Estimated by a model fitted to DFT

At the ML-predicted DFT-HSE06 level, As on N's site next to Mg on B's site in BN [F-43m] shows a binding energy of the complex for (As_N–Mg_B)• from As_N• + Mg_B× (isolated defects minus complex) of 2.26 eV.

At the estimated DFT-HSE06 level, a defect pair of a K atom occupying a Ga lattice site and a Cl interstitial in gallium mononitride (GaN) shows a binding energy of the complex for (K_Ga–Clᵢ)• from K_Ga× + Clᵢ• (isolated defects minus complex) of 1.13 eV.

According to ML-DFT-HSE06, a defect pair of an Ag atom occupying a Ti lattice site and a Sc atom occupying a Ti lattice site in tetragonal strontium titanium trioxide [No. 140] has a binding energy of the complex for (Ag_Ti–Sc_Ti)′′ from Ag_Ti′ + Sc_Ti′ (isolated defects minus complex) of -0.06 eV.

According to ML-predicted DFT-HSE06, a defect pair of an Al atom occupying a Sn lattice site and a Mg atom occupying a Sn lattice site in tetragonal tin(II) oxide has a binding energy of the complex for (Al_Sn–Mg_Sn)• from Al_Sn• + Mg_Sn× (isolated defects minus complex) of 0.09 eV.